ML estimates for possibly hypothetical materials

Task: estimate the ML-r2SCAN result for MgAl5FeCo2O8 (C2/m).
Answer: imaginary part of the interband dielectric function at 3 eV 1.78

Q: What does ML-r2SCAN give for monoclinic Y$_2$AgAu$_3$Si$_4$ (P2$_1$/m)?
A: The imaginary part of the interband dielectric function at 3 eV is 15.5.